Estimates, from a fitted model

For each compound: ML-estimated band gap [eV]; ML-estimated zero-frequency dielectric constant; ML-estimated thermal conductivity [W/(m K)]
NaS16Cl10 | 2.60, 5.9, 1.14
HoCr0.58Fe0.42O3 | 1.96, 21, 3.54
SrLaAgTe3 | 1.65, 15, 0.92
Mg2SnTe4 | 0.88, 12, 1.12
Ba0.95Zn0.05YAgTe3 (space group Cmcm) | 1.45, 15, 0.83
Zn0.7Mg0.3S | 4.01, 7.9, 5.6
PrFe0.93Ru0.07AsO | 0.31, 25, 3.29
CsPbI2.8Br0.2 | 1.81, 19, 0.228